Estimates from a network trained on simulations for possibly hypothetical materials

Task: estimate the ML-r²SCAN+rVV10 with HSE06 band edges result for P212121 Ag2GeO3(001) on I-42d AgAlS2(103).
Answer: valence offset (film less substrate) 0.00 eV

Q: What does ML-r²SCAN+U give for Y$_5$Mn$_2$Ge$_3$Mo$_3$O$_{23}$ (Cc, monoclinic)?
A: The mean electron effective mass is 7.3 m_e.

Task: estimate the ML-r²SCAN with hybrid band edges result for amorphous Ca0.5La0.5O1.07N0.12 on Ga2AsSb (remark: a learned potential made the glass; this method failed a lab check).
Answer: electron barrier 1.73 eV

Q: What does ML-r²SCAN give for TiGeF6 (P1)?
A: The electronic permittivity is 2.69.

Task: estimate the ML-r²SCAN result for BaGeSi (P2$_1$3, cubic).
Answer: mean linear thermal expansion at 300 K 13.0 ppm/K

Q: What does ML-DD-RSH-CAM give for Be on Al's site in ZnAl10O16 (R3m) (remark: further charges may be stable)?
A: The transition level above valence band (+1/0) is 1.36 eV.

Task: estimate the ML-r²SCAN result for a (210)-oriented Mn$_7$O$_5$Al$_4$ surface (P-43m, cubic).
Answer: surface energy 1.23 J/m2

Task: estimate the ML-r²SCAN result for GaSn3N5 (Cccm).
Answer: estimated band gap 0.58 eV